Surrogate-model predictions (not first-principles results).

We ran ML-r²SCAN on Mg2MnPd4Sb [R-3m] and found that its longitudinal wave speed cL is 4.51 km s⁻¹.

We ran ML-r²SCAN on Ba8RhPtAu2 [P2/m] and found that its longitudinal wave speed cL is 2.39 km s⁻¹.

When Al5CrIr4 [P4/mmm] is calculated with ML-r²SCAN, the longitudinal wave speed cL is 5.58 km s⁻¹.

When BaCa2Mn6Sn6Pd7 [P6/mmm] is calculated with ML-r²SCAN, the longitudinal wave speed cL is 4.02 km s⁻¹.

We ran ML-r²SCAN on Pt5CuSn [P4/mmm] and found that its longitudinal wave speed cL is 4.07 km s⁻¹.

When V2Ir3 [I4/mmm] is calculated with ML-r²SCAN, the longitudinal wave speed cL is 5.54 km s⁻¹.

We ran ML-r²SCAN on Sc3ZnO [P6_3/m] and found that its longitudinal wave speed cL is 6.33 km s⁻¹.

When BaMg3O4 [Pmmm] is calculated with ML-r²SCAN, the longitudinal wave speed cL is 6.91 km s⁻¹.

When SrFeIrSi2 [I-4m2] is calculated with ML-r²SCAN, the longitudinal wave speed cL is 4.88 km s⁻¹.

We ran ML-r²SCAN on Pt7Cu2 [C2/m] and found that its longitudinal wave speed cL is 4.30 km s⁻¹.

We ran ML-r²SCAN on RbBaAgTeF2 [P4/nmm] and found that its longitudinal wave speed cL is 3.33 km s⁻¹.

When V2PtSe6 [C2/m] is calculated with ML-r2SCAN+rVV10, the longitudinal wave speed cL is 3.18 km s⁻¹.

We ran ML-r²SCAN on bismuth dioxide [P2_1/c] and found that its longitudinal wave speed cL is 3.88 km s⁻¹.

When MoO(P2O7) [P2_1/c] is calculated with ML-r²SCAN, the longitudinal wave speed cL is 4.96 km s⁻¹.

We ran ML-r²SCAN on FeNi3Ge4 [P4_2mc] and found that its longitudinal wave speed cL is 5.34 km s⁻¹.

When LaRhAu2 [C2/c] is calculated with ML-r²SCAN, the longitudinal wave speed cL is 3.48 km s⁻¹.

When CaAg2GeAs [I4mm] is calculated with ML-r²SCAN, the longitudinal wave speed cL is 4.17 km s⁻¹.

When Hf7TeO16 [P1] is calculated with ML-r²SCAN, the longitudinal wave speed cL is 5.72 km s⁻¹.

We ran ML-r²SCAN on TbMnSi4 [Pbam] and found that its longitudinal wave speed cL is 6.23 km s⁻¹.

We ran ML-r2SCAN+U on B2TiO5 [C2/c] and found that its longitudinal wave speed cL is 8.52 km s⁻¹.

We ran ML-r2SCAN+rVV10 on GeSeO4 [Pca2_1] and found that its longitudinal wave speed cL is 4.58 km s⁻¹.

When Ca4Ni3Pt [Pmm2] is calculated with ML-r²SCAN, the longitudinal wave speed cL is 4.13 km s⁻¹.

We ran ML-r²SCAN on Mg9Zr13Co3Pt2 [I4/mmm] and found that its longitudinal wave speed cL is 4.78 km s⁻¹.

We ran ML-r²SCAN on Cu4Ga3 [R-3m] and found that its longitudinal wave speed cL is 4.50 km s⁻¹.

When SrPt2Mn [R-3m] is calculated with ML-r²SCAN, the longitudinal wave speed cL is 3.82 km s⁻¹.

When La2MgRh3Fe4 [P-4m2] is calculated with ML-r²SCAN, the longitudinal wave speed cL is 4.32 km s⁻¹.

We ran ML-r²SCAN on BaCa(SeO4)2 [P-3m1] and found that its longitudinal wave speed cL is 4.64 km s⁻¹.

When Ba6CoAgAu2 [R3] is calculated with ML-r²SCAN, the longitudinal wave speed cL is 2.31 km s⁻¹.

We ran ML-r2SCAN+rVV10 on Ca4MgSe5 [C2/m] and found that its longitudinal wave speed cL is 5.23 km s⁻¹.

We ran ML-r²SCAN on CaTi2Rh3 [P4/mbm] and found that its longitudinal wave speed cL is 5.25 km s⁻¹.

We ran ML-r²SCAN on Sr5Ca4Ga4 [I4/m] and found that its longitudinal wave speed cL is 3.37 km s⁻¹.

When HfTl2PtO5 [I-4m2] is calculated with ML-r²SCAN, the longitudinal wave speed cL is 3.98 km s⁻¹.